Output of a DFT surrogate for possibly hypothetical materials:

Fm-3m Al(100) on P2/c Lu2WO6(100) was studied in ML-r²SCAN+rVV10 (remark: this method failed a lab check), where its work of separation equals 1.23 J/m².
tetragonal AlInAs2(100) [zincblende (110)] with a cubic Mo3Ga(110) overlayer was studied in ML-r²SCAN+rVV10 (remark: this method failed a lab check), where its work of separation equals 3.24 J/m².
Within ML-r²SCAN+rVV10, cubic Co2MnSi(110) with a tetragonal AlGaAs2(100) [zincblende (110)] overlayer (remark: this method failed a lab check) is found to have a work of separation of 2.54 J/m².
β-Ta2N(0001) with a hexagonal Sr(0001) overlayer was studied in ML-r²SCAN+rVV10 (remark: this method failed a lab check), where its work of separation equals 2.22 J/m².
Within ML-r²SCAN+rVV10, orthorhombic InGaN2(010) [wurtzite (10-10)] with a trigonal Ge2As2Te5(0001) overlayer (remark: this method failed a lab check) is found to have a work of separation of 0.73 J/m².
P4/nmm LaCuOSe(102) on Imm2 Cu2GeTe3(101) was studied in ML-r²SCAN+rVV10 (remark: this method failed a lab check), where its work of separation equals 0.75 J/m².
hexagonal WS2(0001) with a stannite Cu2CdGeTe4(103) overlayer was studied in ML-r²SCAN+rVV10 (remark: this method failed a lab check), where its work of separation equals 0.22 J/m².
Within ML-r²SCAN+rVV10, cubic CaS(100) with a hexagonal Tc(0001) overlayer, fit 2 (remark: this method failed a lab check) is found to have a work of separation of 1.20 J/m².
Within ML-r²SCAN+rVV10, monoclinic TaON(11-1) with a cubic YZn(111) overlayer (remark: this method failed a lab check) is found to have a work of separation of 2.34 J/m².
rhombohedral IrF3(0001) with a cubic NaBr(110) overlayer was studied in ML-r²SCAN+rVV10 (remark: this method failed a lab check), where its work of separation equals 1.62 J/m².
tetragonal BaWO4(001) with a tetragonal AgLaOS(001) overlayer was studied in ML-r²SCAN+rVV10 (remark: this method failed a lab check), where its work of separation equals 0.73 J/m².
hexagonal Sr3GaN3(0001) with an orthorhombic CaAg(010) overlayer was studied in ML-r²SCAN+rVV10 (remark: this method failed a lab check), where its work of separation equals 1.01 J/m².
Within ML-r²SCAN+rVV10, cubic ScAs(100) with a hexagonal Zr(10-11) overlayer (remark: this method failed a lab check) is found to have a work of separation of 2.50 J/m².
hcp Os(0001) with a tetragonal Sr4P2O(001) overlayer was studied in ML-r²SCAN+rVV10 (remark: this method failed a lab check), where its work of separation equals 1.89 J/m².
Within ML-r²SCAN+rVV10, tetragonal Sn(100) with a cubic RbF(100) overlayer (remark: this method failed a lab check) is found to have a work of separation of 0.29 J/m².
cubic GaN(110) with an orthorhombic CaNb2O4(100) overlayer was studied in ML-r²SCAN+rVV10 (remark: this method failed a lab check), where its work of separation equals 1.36 J/m².
Within ML-r²SCAN+rVV10, cuprite Cu2O(110) with a tetragonal TeO2(110) overlayer, fit 2 (remark: this method failed a lab check) is found to have a work of separation of 1.13 J/m².
Within ML-r²SCAN+rVV10, trigonal ZrTe2(0001) with an orthorhombic FeSe2(010) overlayer, fit 2 (remark: this method failed a lab check) is found to have a work of separation of 0.31 J/m².
Within ML-r²SCAN+rVV10, Fm-3m LaTe(100) on P4/mmm FePt(100) (remark: this method failed a lab check) is found to have a work of separation of 2.66 J/m².
hexagonal ScB2(10-11) with a tetragonal TiAl(001) overlayer was studied in ML-r²SCAN+rVV10 (remark: this method failed a lab check), where its work of separation equals 4.11 J/m².
P4/mmm TiAl(001) on Fd-3m Ge(110), fit 2 was studied in ML-r²SCAN+rVV10 (remark: this method failed a lab check), where its work of separation equals 3.63 J/m².
Within ML-r²SCAN+rVV10, tetragonal MoO2(001) with a tetragonal Ta2Ni(110) overlayer (remark: this method failed a lab check) is found to have a work of separation of 4.37 J/m².
rhombohedral ScCl3(0001) with a bcc Nb(110) overlayer was studied in ML-r²SCAN+rVV10 (remark: this method failed a lab check), where its work of separation equals 0.65 J/m².
cubic CaF2(111) with a CaFe2O4-type SrIn2O4(001) overlayer was studied in ML-r²SCAN+rVV10 (remark: this method failed a lab check), where its work of separation equals 0.84 J/m².